Machine-learning estimates, not calculations

RuAl(110) on a PbF2(110) substrate was studied in ML-estimated r²SCAN+rVV10 (remark: this method failed a lab check: a work of adhesion's change between two substrates), where its work of separation (WoS) equals 0.8 J m⁻². Within ML-estimated r²SCAN+rVV10, C15 PrPt2(110) covered by cubic Ir(110) is found to have a work of interfacial separation of 4.8 J m⁻².